# Machine-learning estimates for known or invented materials (not simulated directly)

ML-DFT-r2SCAN gives a-Al17.4Hf12.7Ti6.2O63.8 (remark: a learned potential made the glass) an εs of 15.

ML-DFT-r2SCAN predicts that Cu3Mg4Al2 (P4/mmm) has a G-modulus of 37 GPa.

ML-HSE06 + spin-orbit coupling gives the interface of InAs0.875Sb0.125 with In0.6875Al0.0625Ga0.25As0.75Sb0.25 (substrate: InP0.6875Sb0.3125(001)) (remark: this method failed a lab check) a conduction-band edge of the second layer above that of the first layer of 0.2 eV.

an ML model of a dielectric-dependent hybrid + spin-orbit coupling gives the interface of SrZr0.75Sn0.25O3 with Ba0.5Ca0.5Zr0.25Hf0.75O3 (substrate: Sr0.5Pb0.5HfO3(001)) (remark: this method failed a lab check) a conduction-band edge of the second layer above that of the first layer of -0.3 eV.